Within ML-r²SCAN+rVV10, FrK$_2$Ag$_3$Sb$_2$ (Cm) is found to have a ΔE to next CB of 0.52 eV.
MnCrSi$_2$Se$_6$ (C2/c) was studied in ML-r²SCAN+U, where its T$_D$ equals 261 K.
Within ML-HSE06, CsLiThO3 (P21/m) is found to have an estimated minimum direct band gap with spin-orbit coupling of 4.87 eV.
Ba$_3$ScN$_3$ (P2$_1$/c) was studied in ML-r²SCAN shifted to the HSE06 gap, where its birefringence at a wavelength of 589 nm equals 0.140.
Within ML-r2SCAN, Ba$_2$Pd$_5$As$_4$ (Fmmm) is found to have an imaginary dielectric function ε$_2$ (interband only) at 0.5 eV of 51.
Within ML-r2SCAN, BaCa$_3$Ge$_2$ (Pmc2$_1$) is found to have a non-SOC r2SCAN band gap of 0.54 eV.
Within ML-r2SCAN, Sc$_3$PbC (Pm$\bar{3}$m) is found to have a phonon free energy F$_{ph}$(200 K) of 27.3 meV/atom.
CuMg3InAs5 (P-1) was studied in ML-r²SCAN shifted to the HSE06 gap, where its static refractive index n(0) equals 3.70.
Within ML-r²SCAN+rVV10 shifted to the HSE06 gap, B26F22CuN4O10 (P-1) is found to have a direct optical absorption onset E$_{onset}$ at 1 μm⁻¹ of 4.38 eV.
the interface of Al$_{0.1875}$Ga$_{0.8125}$As$_{0.5625}$P$_{0.4375}$ with Ga$_{0.75}$Al$_{0.25}$As, (001) orientation, at the in-plane lattice constant of Al$_{0.375}$Ga$_{0.625}$P was studied in ML-HSE06 + spin-orbit coupling, where its estimated E$_g$(second layer) equals 1.57 eV.
Within ML-r²SCAN+U shifted to the HSE06 gap, Ni2CoGeO6 (R3) is found to have a n$_o$(589 nm) of 3.00.
Within ML-r2SCAN, Y$_3$Sc$_2$AlSi$_5$ (R3m) is found to have a K/μ of 1.46.
Within ML-HSE06 + spin-orbit coupling, the interface of GaSb with MgTe$_{0.5}$S$_{0.5}$, (001) orientation, at the in-plane lattice constant of ZnTe is found to have an estimated E$_g$(first layer) of 0.63 eV.
Within ML-r2SCAN, strontium selenate (I4$_1$/a) is found to have a highest zone-center longitudinal optical phonon frequency of 920 1/cm.
Within ML-r2SCAN, YRh$_2$Sn (I4/mmm) is found to have an estimated band gap with SOC of 0.00 eV.
Within ML-r²SCAN+rVV10, amorphous Sn$_{31.1}$In$_{2.7}$O$_{66.2}$ (remark: a learned potential made the glass) is found to have an average cation coordination number of 5.89.